Estimated by a model fitted to DFT

[surrogate HSE06] monoclinic zirconium dioxide (P2_1/c), Li–Y complex (Li(Zr)–Y(Zr)): pairing energy (Li(Zr)¹⁻ + Y(Zr)¹⁻ → (Li(Zr)-Y(Zr))²⁻, isolated defects minus complex) = 0.3 eV
[ML-HSE06] wurtzite GaN (P63mc), Si on Ga's site next to interstitial Li: pairing energy (p-type limit, EF = Ev, isolated defects minus complex) = -0.5 eV
[surrogate HSE06] rutile titanium dioxide, Be–Ti complex (Be(Ti)–Ti(i)): pairing energy (Be(Ti)²⁻ + Ti(i)²⁺ → (Be(Ti)-Ti(i))⁰, isolated defects minus complex) = 1.28 eV
[estimated HSE06] cubic yttria, Mg–H complex (Mg(Y)–H(i)): pairing energy (Mg(Y)⁰ + H(i)¹⁺ → (Mg(Y)-H(i))¹⁺, isolated defects minus complex) = 0.39 eV
[surrogate HSE06] zinc-blende ZnS (F-43m), C–vacancy complex (C(Zn)–V(Zn)): pairing energy (n-type limit, EF = Ec, isolated defects minus complex) = -0.59 eV
[estimated HSE06] α-tin monoxide (P4/nmm), As–Ga complex (As(O)–Ga(Sn)): pairing energy (n-type limit, EF = Ec, isolated defects minus complex) = 0 eV
[ML-estimated HSE06] zinc-blende Si0.5Ge0.5, Sc–F complex (Sc(Ge)–F(i)), atomically ordered alloy: pairing energy (neutral pair from neutral constituents, isolated defects minus complex) = 1.78 eV
[ML-HSE06] InGaZnO4 (P2/m), B on In's site next to P on Zn's site, an ordered alloy: pairing energy (neutral pair from neutral constituents, isolated defects minus complex) = 0.54 eV
[ML-HSE06] h-BN (P63/mmc), Cu on B's site next to In on B's site: pairing energy (n-type limit, EF = Ec, isolated defects minus complex) = -0.45 eV
[estimated HSE06] hafnia (Pca2_1), Al–Fe complex (Al(Hf)–Fe(Hf)): pairing energy (Al(Hf)¹⁻ + Fe(Hf)⁰ → (Al(Hf)-Fe(Hf))¹⁻, isolated defects minus complex) = 0.3 eV
[ML-estimated HSE06] disilicon dinitride oxide (Cmc2_1), Cl–Ge complex (Cl(N)–Ge(Si)): pairing energy (neutral pair from neutral constituents, isolated defects minus complex) = 1.52 eV
[ML-estimated HSE06] cubic diamond (carbon), Ga–N complex (Ga(C)–N(C)): pairing energy (neutral pair from neutral constituents, isolated defects minus complex) = 5.57 eV